At the ML-r2SCAN+rVV10 with HSE06 band edges level, Bi(0001) deposited on LaAlO₃(10−14) (rhombohedral perovskite type) shows a φBn of 1.85 eV. According to ML-r2SCAN+rVV10 with HSE06 band edges, Cu₃Au(111) deposited on Li₂SiO₃(100) (lithium metasilicate type) has a φBn of 3.72 eV. At the ML-r2SCAN+rVV10 with HSE06 band edges level, Pd(001) deposited on ZnO(11−20) (wurtzite type) shows a φBn of 0.53 eV. According to ML-r2SCAN+rVV10 with HSE06 band edges, Pb(001) deposited on YPO₄(100) (zircon type) has a φBn of 3.34 eV. At the ML-r2SCAN+rVV10 with HSE06 band edges level, Ag(111) on CaTiO3(100) (orthorhombic perovskite structure) shows a φBn of 0.29 eV. At the ML-r2SCAN+rVV10 with HSE06 band edges level, Au(001) deposited on BaWO₄(101) (scheelite type) shows a φBn of 3.65 eV. According to ML-r2SCAN+rVV10 with HSE06 band edges, Au(111) deposited on Li₂CO₃(001) (zabuyelite type) has a φBn of 4.66 eV. According to ML-r2SCAN+rVV10 with HSE06 band edges, RuAl(110) deposited on SiC(11−20) (4H structure) has a φBn of 1.63 eV.